All values below are estimates from a machine-learned model of what the named method would give, not calculations or measurements. Some random noise has been added.

For a single Li atom replacing Si and the H-on-Ge substitution in adjacent positions in the SiGe, ordered as zinc blende (the real alloy is random) lattice, the neutral complex binding energy expected from ML-estimated HSE06 is 1.4 eV.
If ML-estimated HSE06 is used for a vacant site bordered by three S and one N in substitutional positions in germanium (remark: all defects neutral), the resulting overall binding energy is 8.4 eV.
Within ML-estimated r2SCAN, the interfacial segregation energy for amorphous Hf0.6Mg0.4O1.6 on Si(001) with B substituting for Si at the interface (remark: an idealized interface; a learned potential made the glass) comes to -0.51 eV.
For an interstitial B atom trapped by the As2V complex in germanium, the interstitial detachment energy (cost of moving the added interstitial far from the cluster, all species neutral) expected from ML-estimated HSE06 is 4.52 eV.
ML-estimated HSE06 pair dissociation energy (energy needed to split the neutral pair into isolated neutral defects) for Li on the Al sublattice next to Ca substituting for Al in α-Al2O3: about -1.09 eV.
We consider Co(0001) on La2SiO5(100) (X1 oxyorthosilicate structure) with an amount of H equivalent to 2/3 ML between them (remark: this method failed a lab check: a work of adhesion's change between two substrates), for which the ML-estimated r2SCAN+rVV10 relaxed separation energy per unit area is 0.64 J/m2.
If you need the relaxed work of separation (cost per unit area of detaching the film, with the impurity on the more favourable face) for the Rh(111)/monoclinic tungsten trioxide-type WO3(010) boundary decorated with an amount of C equivalent to 1/2 ML (remark: not checked against measurements), ML-estimated r2SCAN gives 0.3 J/m².
Entry for the interface between Tl(0001) and rock salt-type ZrC(001) containing 14.0 B atoms per square nanometre (remark: this method has passed no lab check, and failed one on pairs that react): ML-estimated r2SCAN+rVV10 separation energy per unit area (after relaxation, impurity kept on the side that minimizes the energy) = about 1.0 J/m2.
The value we adopt for the ML-estimated HSE06 neutral-pair binding energy (positive when the pair is more stable than its separate neutral parts) of one O atom in place of a host S atom adjacent to the Br-on-S substitution in bulk 2H-MoS2 is 0.1 eV.
ML-estimated r2SCAN segregation energy per atom (most stable interface position minus a position inside the semiconductor) for one In atom in place of a host Si atom at the interface of SiGe(110) with an overlayer of ScGa (remark: an idealized interface): about -1.47 eV.
Entry for the interface between TiAl(101) and baddeleyite-type HfO2(-111) containing Cl at 0.45 monolayer coverage (remark: not checked against measurements): ML-estimated r2SCAN separation energy per unit area (after relaxation, impurity kept on the side that minimizes the energy) = 0.2 J/m2.
In this work, the relaxed separation work (lower of the values for leaving the impurity on the film or on the substrate) for the Co(0001)/orthorhombic perovskite-type LaScO3(100) junction incorporating 1.2e15 atoms/cm² of Cl (remark: this method failed a lab check: a work of adhesion's change between two substrates) at the ML-estimated r2SCAN+rVV10 level is 0.9 J/m².
For a complex of one vacancy and three S on adjoining lattice sites in Ge after capturing a single Na interstitial, the attachment energy (one extra neutral interstitial joining a neutral cluster, positive if bound) expected from ML-estimated HSE06 is about 2.7 eV.
The ML-estimated HSE06 functional places the defect binding energy (pair and separate parts all uncharged, positive means bound) for a complex of the Co_i defect and the Ga-on-Zr substitution at nearest-neighbour separation in monoclinic ZrO2 at 4.5 eV.
